Estimates, from a fitted model

# ML-estimated elastic constant C33 [gigapascals]
Mg₀.₉₇Co₀.₀₃O₂H₂: 49
Ni3RuKr: 250
CeIn₂Mg₂ (I4/mmm): 79
LaMo₂W₆: 370
SbSe₃Tl₃: 30
aluminum monosulfide (AlS): 38
Sm₀.₉₅Dy₀.₀₅: 64
Hf₀.₉Zr₀.₁B₁.₉₇: 460